Surrogate-model predictions

* monoclinic HfO2, nearest-neighbor pair of B at a Hf site and Al substituting for Hf: estimated HSE06 association energy for Al_Hf(-1) + B_Hf(-2) → Al_Hf–B_Hf(-3) -0.01 eV
* 4H-SiC, sulfur replacing a carbon atom next to zinc substituting for carbon: estimated HSE06 binding energy when E_F lies at the valence band's top -0.38 eV